the AlSb/GaAs0.5625Sb0.4375 heterojunction, coherently strained to (001)-oriented InP0.875Sb0.125 was studied in ML-HSE06 + spin-orbit coupling (remark: this method failed a lab check), where its hole barrier from the first layer into the second equals -0.09 eV.

Within ML-HSE06 + spin-orbit coupling, the In0.6875Ga0.3125As0.75P0.25/InAs0.5Sb0.5 heterojunction, coherently strained to (001)-oriented GaSb (remark: this method failed a lab check) is found to have a hole barrier from the first layer into the second of -0.41 eV.